# Surrogate-model predictions for real and hypothetical materials

ML-DFT (r2SCAN) run on F4KPS in P2_1/c finished: hole mass = 13 m_e
ML-hybrid DFT (HSE06) run on Hf4Te9Tl2Zr4 in R3m finished: predicted band gap = 0.0 eV
ML-r2SCAN+rVV10 run on Ga(010) contact to WSi2N4 monolayer finished: unrelaxed work of separation = 0.3 J/m²
ML-DFT (r2SCAN) run on TiMo2Ga in P42/mmc, (001) surface finished: surface energy = 2.3 J/m2
ML-DFT (r2SCAN) run on As6N5Nb16Ti in P6_3/mmc finished: predicted band gap = 0.0 eV
ML-r2SCAN+rVV10 run on amorphous (ZnO)0.895(B2O3)0.105 (remark: a learned potential made the glass) finished: formation energy = -1.8 eV/atom
ML-DFT (r2SCAN) run on Al3C3Hf2NaSb2 in P6_3/mmc finished: shear modulus = 47 GPa
ML-r2SCAN with HSE06's shift run on amorphous 81.7TiO2·18.3Ta2O5 (remark: a learned potential made the glass; this method failed a lab check) finished: predicted Tauc gap = 4.1 eV
ML-r2SCAN+rVV10 with HSE06 band edges run on P21/m Nb2Se3(10-1) on I41/a CaZnF4(112) (remark: this method failed a lab check) finished: electron barrier = 2.2 eV
ML-r2SCAN+U run on F6PuZn in R-3 finished: formation energy = -3.4 eV/atom
ML-r2SCAN+rVV10 with HSE06 band edges run on HfN(100) contact to MoSe2 monolayer (remark: this method failed a lab check) finished: electron barrier = 0.4 eV
ML-DFT (r2SCAN) run on O2SZn3 (210) surface in Pmc2_1, from the bulk band edges finished: ionization energy = 6.3 eV
ML-DFT (r2SCAN) run on amorphous Co55Y27P18 (remark: a learned potential made the glass) finished: density = 6.4 g/cm³
ML-DFT (r2SCAN) run on AlPo5Sr2Ti in P-4 finished: shear modulus = 14 GPa
ML-r2SCAN+rVV10 run on amorphous 34.2B2O3·65.8BaO (remark: a learned potential made the glass) finished: Young's modulus = 43 GPa
ML-r2SCAN+rVV10 run on Co7Sn (22-1) surface in C2/m finished: work function = 4.8 eV